Surrogate-model predictions

estimated r2SCAN+rVV10 run on P42/mnm MgF2(110) on R-3m BaSiF6(11-20) finished: work of separation = 0.4 J/m²
estimated r2SCAN+rVV10 run on SiO2(001) [P4_12_12] covered by cubic NiAl(111) (remark: this method failed a lab check: work of separation) finished: work of separation = 2.2 J/m²
estimated r2SCAN+rVV10 run on P4/mmm TiAl(001) on P63/mmc MoS2(0001) (remark: this method failed a lab check: work of separation) finished: work of separation = 2.6 J/m²
estimated r2SCAN+rVV10 run on orthorhombic PtSi(011) covered by monoclinic NbAs2(20-1) finished: work of separation = 1.8 J/m²
estimated r2SCAN+rVV10 run on trigonal SrMg2Bi2(10-11) covered by orthorhombic CrSBr(001) finished: work of separation = 0.2 J/m²
estimated r2SCAN+rVV10 run on cubic NaF(100) covered by tetragonal VNi3(001) (remark: this method failed a lab check: work of separation) finished: work of separation = 0.6 J/m²
estimated r2SCAN+rVV10 run on Pm-3m PrMg(111) on I4/mcm Mo5Si3(101) finished: work of separation = 3 J/m²
estimated r2SCAN+rVV10 run on rutile RuO2(100) covered by cubic HoTl(100) finished: work of separation = 5.5 J/m²
estimated r2SCAN+rVV10 run on Fd-3m YRh2(100) on F-43m GaP(110) (remark: this method failed a lab check: work of separation) finished: work of separation = 2.3 J/m²
estimated r2SCAN+rVV10 run on fcc Co(110) covered by orthorhombic YGe(001) finished: work of separation = 2.6 J/m²
estimated r2SCAN+rVV10 run on Pnnm OsSb2(010) on I4/mmm SnF4(001) finished: work of separation = 0.3 J/m²
estimated r2SCAN+rVV10 run on cubic PbS(110) covered by cubic Lu2Ti2O7(110) finished: work of separation = 0.6 J/m²